Neural-network predictions (not simulated directly)

Calculations on the SrxCa1−xHfO3 (x = 0.5)/CaHfxTi1−xO3 (x = 0.25) interface, strained to CaSnO3 (001) with an ML model of a dielectric-dependent hybrid + spin-orbit coupling (remark: this method failed a lab check) yield a hole barrier from the first layer into the second of -0.4 eV.
Calculations on the (21-30) face of AuZn2Sb (No. 194) with ML-DFT-r2SCAN yield a work function of 4.5 eV.
With ML-DFT-r2SCAN, we obtain for the point defect V_N^× in AlZr4N3 (No. 194) (N-rich) a formation energy of 3.7 eV.
With ML-DFT-HSE06, we obtain for KRuCl6 (No. 166) an estimated band gap of 1.7 eV.
Calculations on UTe7O24 (No. 148) with ML-DFT-r2SCAN yield a bulk modulus of 101 GPa.
Calculations on Sc2ON (No. 127) with ML-DFT-r2SCAN yield an estimated band gap of 0.0 eV.
Calculations on 1L tin selenide in contact with palladium ditelluride with ML-r2SCAN+rVV10 yield a unrelaxed work of separation of 0.4 J/m².
Calculations on the erbium arsenide/3C-SiC(110) contact with ML-r2SCAN with HSE06 band edges (remark: this method failed a lab check; 4f levels left out) yield an electron barrier of 0.7 eV.
With an ML model of the study of adsorption in HSE06 (starting from r2SCAN's structures), we obtain for the (10-11) face of Mg3Pt2 (No. 148) an adsorption energy of H by HSE06 of -0.4 eV.
With ML-r2SCAN+rVV10 with HSE06 band edges, we obtain for the point defect N_Te in Bi3SbTe6 (No. 166) (remark: further charges may be stable) a transition level above valence band (0/-1) of 0.0 eV.
With ML-r2SCAN with HSE06 band edges, we obtain for Ni2Ga3 on GaAs(001) (remark: this method failed a lab check) an electron barrier of 0.7 eV.
Calculations on C2H6ClN3OS (No. 14) with ML-r2SCAN+rVV10 yield a formation energy of -0.4 eV/atom.
Calculations on monolayer Bi2Se3 on TaS2 with ML-r2SCAN+rVV10 yield a unrelaxed work of separation of 0.3 J/m².
With ML-DFT-r2SCAN, we obtain for NaCd6ScTe8 (No. 164) an electronic permittivity by r2SCAN of 7.6.
Calculations on As on Si's site in SiSe2 (I-42d) with ML-r2SCAN with HSE06 band edges (remark: further charges may be stable) yield a transition level above valence band (0/-1) of 1.6 eV.
With an ML model of a dielectric-dependent hybrid + spin-orbit coupling, we obtain for K0.5Ag0.5TaO3/SrZrO3 on K0.5Ag0.5TaO3(001) (remark: this method failed a lab check) a hole barrier from the first layer into the second of 0.6 eV.
With ML-DFT-r2SCAN, we obtain for the (001) face of MgNb5Fe6Ir4 (No. 25) a work function of 3.9 eV.
With ML-r2SCAN with HSE06's shift, we obtain for amorphous Sb14Ge3Se83 (remark: a learned potential made the glass; this method failed a lab check) an estimated Tauc gap of 1.3 eV.
With ML-r2SCAN+rVV10, we obtain for C15H10CsNO5 (No. 4) a hole mass of 11 m_e.
Calculations on K2MgHf2O6 (No. 12) with ML-DFT-HSE06 yield an estimated band gap of 6.1 eV.
Calculations on the (102) face of Hf2ZrSiO8 (No. 121) (from the bulk band edges) with ML-DFT-r2SCAN yield an ionization energy of 7.4 eV.
Calculations on C11H13FN2O5 (No. 2) with ML-r2SCAN+rVV10 yield a shear modulus of 7 GPa.
Calculations on K2Sc2TiO6 (No. 12) with ML-DFT-r2SCAN yield a formation energy of -3.2 eV/atom.
With ML-DFT-r2SCAN, we obtain for KYHP3O10 (No. 2) a static dielectric constant of 7.